La₆Ag₂₃ in P4/mmm, no. 123 was studied in ML-r2SCAN meta-GGA, where its C_abs/V of a small sphere in water (700–1350 nm) equals 4.65 μm²/μm³.

Mo₂SiTe in R-3m, no. 166 was studied in ML-r2SCAN meta-GGA, where its C_abs/V of a small sphere in water (700–1350 nm) equals 3.94 μm²/μm³.

Within ML-r2SCAN meta-GGA, LiFeSe₂ in R-3m, no. 166 is found to have a C_abs/V of a small sphere in water (700–1350 nm) of 5.48 μm²/μm³.

Within ML-r2SCAN meta-GGA, Hf₉Sc₃In₄Ir₈ in P-42₁m, no. 113 is found to have a C_abs/V of a small sphere in water (700–1350 nm) of 4.73 μm²/μm³.

Ba₂SrTaO₆ in C2/m, no. 12 was studied in ML-r2SCAN meta-GGA, where its C_abs/V of a small sphere in water (700–1350 nm) equals 7.41 μm²/μm³.

Within ML-r2SCAN meta-GGA, CaIr2Ga2 in P4/nmm is found to have a C_abs/V of a small sphere in water (700–1350 nm) of 4.73 μm²/μm³.

La5Pt5Pd2 in C2/m was studied in ML-r2SCAN meta-GGA, where its C_abs/V of a small sphere in water (700–1350 nm) equals 6.98 μm²/μm³.

Mn6Ga2Au in P4/nmm was studied in ML-r2SCAN meta-GGA, where its C_abs/V of a small sphere in water (700–1350 nm) equals 5.80 μm²/μm³.

Within ML-r2SCAN meta-GGA, Mn₄As₃ in C2/m, no. 12 is found to have a C_abs/V of a small sphere in water (700–1350 nm) of 5.60 μm²/μm³.

Within ML-r2SCAN+rVV10, Ta₈InBi in I4mm, no. 107 is found to have a C_abs/V of a small sphere in water (700–1350 nm) of 4.56 μm²/μm³.

LaAuSnSi₂ in I-4m2, no. 119 was studied in ML-r2SCAN meta-GGA, where its C_abs/V of a small sphere in water (700–1350 nm) equals 4.24 μm²/μm³.

Within ML-r2SCAN meta-GGA, LaIr₃P₂ in P6/mmm, no. 191 is found to have a C_abs/V of a small sphere in water (700–1350 nm) of 4.90 μm²/μm³.

La2In4SbAs3 in P-4m2 was studied in ML-r2SCAN meta-GGA, where its C_abs/V of a small sphere in water (700–1350 nm) equals 5.29 μm²/μm³.

Zr6IrAs2 in P-62m was studied in ML-r2SCAN meta-GGA, where its C_abs/V of a small sphere in water (700–1350 nm) equals 4.16 μm²/μm³.

Within ML-r2SCAN meta-GGA, Zn2Ga3Sn in Pmm2 is found to have a C_abs/V of a small sphere in water (700–1350 nm) of 1.18 μm²/μm³.

Within ML-r2SCAN meta-GGA, La4Mg2ZnW in P4/mmm is found to have a C_abs/V of a small sphere in water (700–1350 nm) of 5.04 μm²/μm³.